Surrogate-model predictions

## cubic Xe(110) covered by cubic K<sub>3</sub>AuO(110)
ML-predicted r²SCAN+rVV10 results
work of interfacial separation: 0.1 J/m^2

## Im-3m Cs(100) on C2/c Li3TaO4(001)
ML-predicted r²SCAN+rVV10 results
remark: this method failed a lab check: work of separation
work of interfacial separation: 0.5 J/m^2

## tetragonal Ba<sub>2</sub>ZrO<sub>4</sub>(001) covered by hexagonal Ti(10-10)
ML-predicted r²SCAN+rVV10 results
remark: this method failed a lab check: work of separation
work of interfacial separation: 1.9 J/m^2

## tetragonal TaO<sub>2</sub>(110) covered by orthorhombic NiSb<sub>2</sub>(010)
ML-predicted r²SCAN+rVV10 results
work of interfacial separation: 0.9 J/m^2

## P-3m1 TiSe2(0001) on I4/mmm Hf3Te2(001)
ML-predicted r²SCAN+rVV10 results
work of interfacial separation: 0.4 J/m^2

## cubic Bi<sub>4</sub>Si<sub>3</sub>O<sub>12</sub>(110) covered by hexagonal Ti<sub>5</sub>Si<sub>3</sub>(10-10)
ML-predicted r²SCAN+rVV10 results
remark: this method failed a lab check: work of separation
work of interfacial separation: 3 J/m^2

## cubic NiSi<sub>2</sub>(111) covered by cubic Bi<sub>2</sub>Ir<sub>2</sub>O<sub>7</sub>(111)
ML-predicted r²SCAN+rVV10 results
work of interfacial separation: 3.3 J/m^2

## Cmce CoGe2(110) on C2/c CaAl4O7(100)
ML-predicted r²SCAN+rVV10 results
remark: this method failed a lab check: work of separation
work of interfacial separation: 0.8 J/m^2

## monoclinic InTaO<sub>4</sub>(110) covered by cubic TaRuSb(110)
ML-predicted r²SCAN+rVV10 results
work of interfacial separation: 1.9 J/m^2

## W(111) [Im-3m] covered by trigonal PtTe<sub>2</sub>(0001)
ML-predicted r²SCAN+rVV10 results
work of interfacial separation: 2.1 J/m^2

## tetragonal Ti<sub>5</sub>Se<sub>4</sub>(110) covered by cubic Pb(100)
ML-predicted r²SCAN+rVV10 results
work of interfacial separation: 0.7 J/m^2

## rhombohedral RbErO<sub>2</sub>(10-14) covered by trigonal ZrTe<sub>2</sub>(0001)
ML-predicted r²SCAN+rVV10 results
remark: this method failed a lab check: work of separation
work of interfacial separation: 0.4 J/m^2